Surrogate-model predictions

We ran surrogate r²SCAN+rVV10 on TiO2(100) [P4_2/mnm] on Ga4GeO8(001) [C2/m] and found that its work of separation is 1.5 J/m².
When IrSi(101) [Pnma] on Au(111) [Fm-3m] is calculated with surrogate r²SCAN+rVV10, the work of separation is 2.5 J/m².
We ran surrogate r²SCAN+rVV10 on LaYO3(110) [Pnma] on B6P(0001) [R-3m] and found that its work of separation is 2.7 J/m².
We ran surrogate r²SCAN+rVV10 on HfTe2(0001) [P-3m1] on Ga2O3(10-11) [R-3c] (remark: this method failed a lab check: work of separation) and found that its work of separation is 0.4 J/m².
We ran surrogate r²SCAN+rVV10 on HfW2(110) [Fd-3m] on AgScO2(01-12) [R-3m] (remark: this method failed a lab check: work of separation) and found that its work of separation is 2.6 J/m².
When NbB2(0001) [P6/mmm] on PdSb2(111) [Pa-3] is calculated with surrogate r²SCAN+rVV10, the work of separation is 3.3 J/m².
We ran surrogate r²SCAN+rVV10 on TiW(110) [Fd-3m] [bcc (110)] on ScSi(010) [Cmcm] and found that its work of separation is 2.9 J/m².
When Fm-3m Au(111) on Pm-3m TiRe(100) is calculated with surrogate r²SCAN+rVV10, the work of separation is 3.9 J/m².
We ran surrogate r²SCAN+rVV10 on KF(100) [Fm-3m] on ZnAs(100) [Pbca] and found that its work of separation is 0.2 J/m².
We ran surrogate r²SCAN+rVV10 on ZrO2(111) [Fm-3m] on GaF3(11-20) [R-3c] and found that its work of separation is 1.2 J/m².
We ran surrogate r²SCAN+rVV10 on CoPt(001) [P4/mmm] on Th(100) [Fm-3m] and found that its work of separation is 4.5 J/m².
We ran surrogate r²SCAN+rVV10 on In(001) [I4/mmm] on CuAu3(110) [Pm-3m] and found that its work of separation is 2.3 J/m².